Crystal, Symmetry, System, Theory, Remark, Result
(100) Sn₂Ge₂Bi₅Sb₁₂ surface, P4/nmm, -, ML-r2SCAN+rVV10, -, surface energy per unit area 0.5 J/m2
ordered Ti₂In₀.₅Ga₀.₅C, P6̄m2, -, ML-r²SCAN, -, shear modulus 112 GPa
(110) MnZnSn₄ surface, I4/mcm, -, ML-r²SCAN, -, E_vac − E_F 4.3 eV
K2Pt(OH)6, P-3, (10-12) surface, ML-RPBE, -, O adsorption energy (RPBE) 2.6 eV
Ga₂Te₅(101) [I4/m]/Gd₂Sn₂O₇(110) [Fd3̄m], -, -, ML-r2SCAN+rVV10, this method failed a lab check, ideal work of separation 0.7 J/m2
GeTe glass (atomic ratio Ge:Te = 44:56), -, -, ML-HSE06, a learned potential made the glass, predicted band gap excluding tail states 1.2 eV
Ti₃CuAu₂, P2₁/m, "neutral Cu monovacancy (VCu), in the copper-rich limit", ML-r²SCAN, -, formation energy 1.5 eV
Cs2NbCl6, Fm-3m, temperature: 300, ML-r2SCAN+rVV10, -, "lattice contribution to the thermal conductivity at 300 K (directional average, single isotope per element, r2SCAN + BTE) 0.7 W/(m K)"